* K3AuTe in Cmcm, no. 63, (001) face: ML-DFT-r2SCAN ionization energy 3.70 eV
* TiCu on Si(110), with segregated S: ML-r2SCAN with HSE06 band edges (remark: this method failed a lab check) electron barrier 0.33 eV
* Zr2Rh5GeB2 in P4/mbm, B migration by the vacancy mechanism, path: the easiest: ML-r2SCAN on a learned potential's paths migration barrier 2.47 eV
* tetragonal ZrS(001) contact on tetragonal Ba2ZrO4(001): ML-r2SCAN+rVV10 with HSE06 band edges (remark: this method failed a lab check) electron barrier 1.70 eV
* beta-silicon triboride, In(Si) defect: ML-r2SCAN with HSE06 band edges (remark: further charges may be stable) transition level above valence band (0/-1) 1.38 eV
* Mg3Se2Te in P-3m1, no. 164: ML-HSEsol estimated band gap 1.27 eV
* amorphous Si71P29: ML-DFT-r2SCAN (remark: a learned potential made the glass; the modulus is about 15% above a fully relaxed glass's) Young's modulus 84 GPa
* Co3Sn3Sb4P2 in P63/mmc, no. 194: ML-DFT-r2SCAN estimated band gap 0.00 eV
* gallium(II) sulfide in Pbca, no. 61, V(S) defect: ML-DFT-HSE06 (remark: further charges may be stable) transition level above valence band (0/-1) 2.00 eV
* a-Al2O3 with a largely disordered Zr3Ca overlayer: ML-DFT-r2SCAN (remark: a learned potential made the glass) unrelaxed work of separation 4.12 J/m²
* ITZO glass (Zn:In:Sn = 62:25:13): ML-r2SCAN+rVV10 (remark: a learned potential made the glass) Young's modulus 104 GPa
* KNbO3/K0.5Ag0.5Ta0.5Nb0.5O3 heterostructure, pseudomorphic on LaAl0.5Sc0.5O3(001): an ML model of a dielectric-dependent hybrid + SOC (remark: this method failed a lab check) hole barrier from the first layer into the second -0.30 eV
* In2B13RhO24 in P-1, (100) surface: ML-DFT-r2SCAN ionization energy 6.60 eV
* film of Au(001) on TeO2(100): ML-r2SCAN+rVV10 with HSE06 band edges electron barrier 2.08 eV
* Ti15NbN8 in Imm2, no. 44: ML-DFT-r2SCAN shear modulus 103 GPa
* C7H9CoNO7 in P-1, no. 2: ML-DFT-r2SCAN estimated band gap 1.55 eV